Neural-network predictions for known or invented materials.

ML-r2SCAN+rVV10 run on MgSe in No. 59 finished: energy separation between the two highest valence bands = 0.015 eV
ML-r2SCAN+rVV10 run on C8H8Cl4N4Zn in Cmcm finished: energy separation between the two highest valence bands = 0.002 eV
ML-r2SCAN+rVV10 run on Sr3AsN in No. 12 finished: energy separation between the two highest valence bands = 0.322 eV
ML-r2SCAN+rVV10 run on KTlGa2Cl8 in R-3 finished: energy separation between the two highest valence bands = 0.029 eV
ML-r2SCAN+rVV10 run on H10Pb5Se3S2Br10 in No. 36 finished: energy separation between the two highest valence bands = 0.048 eV
ML-r2SCAN+rVV10 run on RbClBr in I4/mmm finished: energy separation between the two highest valence bands = 0.001 eV
ML-r2SCAN+rVV10 run on BeGaI2Br2 in No. 5 finished: energy separation between the two highest valence bands = 0.421 eV
ML-r2SCAN+rVV10 run on C4Mg4I2O2 in No. 61 finished: energy separation between the two highest valence bands = 0.002 eV
ML-r2SCAN+rVV10 run on Ba4Sb2GeSe11 in P-3c1 finished: energy separation between the two highest valence bands = 0.007 eV
ML-r2SCAN+rVV10 run on YbBiBr8 in Pmmm finished: energy separation between the two highest valence bands = 0.020 eV
ML-r2SCAN+rVV10 run on P4H14GaSb in No. 62 finished: energy separation between the two highest valence bands = 0.000 eV
ML-DFT (r2SCAN) run on Ti6In2Si3Sb2O26 in No. 15 finished: energy separation between the two highest valence bands = 0.002 eV